These calculated values have been blurred a little, so none is exact

approximate HSE06 run on Si2N2O (Cmc21), C on N's site next to interstitial H finished: Eb ((C(N)-H(i))^{×} formed from C(N)′ + H(i)^{•}, energy released on pairing) = 2.22 eV
approximate HSE06 run on aluminium nitride (AlN), Be(Al)-Va(N) pair (remark: at or just beyond a band edge in HSE06) finished: (−1/−2) charge transition level above the VBM = 5.01 eV
approximate HSE06 run on elemental silicon (Si), Bi(Si)-Bi(Si) pair finished: Eb ((Bi(Si)-Bi(Si))^{•} formed from Bi(Si)^{×} + Bi(Si)^{•}, energy released on pairing) = -0.11 eV
approximate HSE06 run on gallium monoarsenide (GaAs), B(Ga)-Si(As) pair (remark: B_Ga–Si_As(-1) can rearrange into a lower defect) finished: Eb (neutral defects, energy released on pairing) = 0.54 eV
approximate HSE06 run on gallium mononitride (GaN), B(Ga)-Ca(Ga) pair finished: Eb ((B(Ga)-Ca(Ga))′ formed from B(Ga)^{×} + Ca(Ga)′, energy released on pairing) = 0.63 eV
approximate HSE06 run on α-aluminum(III) oxide (R-3c), C(O)-Mg(Al) pair finished: (−1/−2) charge transition level above the VBM = 4.96 eV
approximate HSE06 run on alpha-quartz silicon(IV) oxide, C(O)-C(Si) pair finished: Eb (Fermi level in the middle of the gap, energy released on pairing) = 2.54 eV
approximate r2SCAN run on gallium monophosphide (GaP), Au interstitial migration, q=+1 finished: migration barrier for 3D percolation = 0.19 eV
approximate HSE06 run on cubic carbon (C) (Fd-3m), N(C)-Sn(C) pair finished: Eb (neutral defects, energy released on pairing) = 1.29 eV
approximate r2SCAN run on tetragonal germanium(IV) oxide (GeO2) (P42/mnm), Ti interstitial migration, rutile, q=+2 (remark: At the highest saddle the closed shell isn't the lowest electronic state) finished: migration barrier height along [0 0 1] = 2.24 eV
approximate HSE06 run on monoclinic hafnium(IV) oxide (P21/c), Ba(Hf)-Ca(Hf) pair (remark: the host may rearrange around Ba_Hf–Ca_Hf(-2); the host may rearrange around Ba_Hf(0)) finished: Eb ((Ba(Hf)-Ca(Hf))′′ formed from Ba(Hf)^{×} + Ca(Hf)′′, energy released on pairing) = 0.98 eV
approximate r2SCAN run on gold (Au), migration of the Mn(Au)–Va(Au) pair finished: migration barrier for 3D percolation = 0.68 eV
approximate HSE06 run on monoclinic ZrO2 (P21/c), Sr on Zr's site next to interstitial H (remark: the host may rearrange around Sr_Zr–H_i(+1)) finished: (+1/−1) charge transition level above the VBM = 1.17 eV
approximate HSE06 run on indium monophosphide (InP), O(P)-S(P) pair finished: Eb ((O(P)-S(P))^{••} formed from O(P)^{•} + S(P)^{•}, energy released on pairing) = -0.19 eV
approximate HSE06 run on β-trisilicon tetranitride, C(N)-Hf(Si) pair finished: Eb ((C(N)-Hf(Si))^{×} formed from C(N)^{×} + Hf(Si)^{×}, energy released on pairing) = -0.58 eV
approximate HSE06 run on monoclinic ordered Hf0.5Zr0.5O2 (Pc), Ta(Hf)-H(i) pair, long-range-ordered alloy (remark: some electrons of Ta_Hf–H_i(-5) may be the host's own; Ta_Hf–H_i(-5) may not be converged; some electrons of Ta_Hf–H_i(-6) may be the host's own; Ta_Hf–H_i(-6) may not be converged; the host may rearrange around Ta_Hf–H_i(-6)) finished: (−5/−6) charge transition level above the VBM = 5.68 eV
approximate HSE06 run on ZnTe (F-43m), As migration by the interstitial mechanism, zinc-blende, charge +1 finished: migration barrier for 3D percolation = 0.8 eV
approximate HSE06 run on zinc monoxide (ZnO), In(Zn)-S(O) pair finished: Eb ((In(Zn)-S(O))^{•} formed from In(Zn)^{•} + S(O)^{×}, energy released on pairing) = -0.06 eV
approximate HSE06 run on germanium (Ge), As(Ge)-P(Ge) pair finished: (+1/0) charge transition level above the VBM = 0.3 eV
approximate HSE06 run on 4H-carborundum, H(i)-N(i) pair finished: (+1/0) charge transition level above the VBM = 0.04 eV
approximate HSE06 run on BN (F-43m), C on N's site next to Mg on B's site finished: (0/−1) charge transition level above the VBM = 1.65 eV
approximate r2SCAN run on monoclinic gallium sesquioxide (Ga2O3) (C2/m), Sb interstitial migration, β-phase, q=+5 (remark: r2SCAN's barrier changed by +0.42 eV from the smaller supercell to the larger, so it may not be converged in the cell's size; In r2SCAN a form with the displaced host atom further from the guest, or the host further rearranged, lies up to 0.7 eV below the lowest compact form; The r2SCAN search in 90 sites also met a path whose top is at only about 1.3 eV) finished: migration barrier height along [0 0 1] = 1.77 eV
approximate HSE06 run on 2H-MoS2 (P63/mmc), F on S's site next to a vacancy of Mo (remark: F_S–v_Mo(-3) may not be converged; at or just beyond a band edge in HSE06) finished: (−2/−3) charge transition level above the VBM = 1.56 eV
approximate HSE06 run on hexagonal lanthanum sesquioxide, Al(La)-Va(La) pair (remark: the host may rearrange around Al_La–v_La(0); Al_La–v_La can rearrange into a lower defect; the host may rearrange around v_La(0)) finished: Eb (neutral defects, energy released on pairing) = 0.43 eV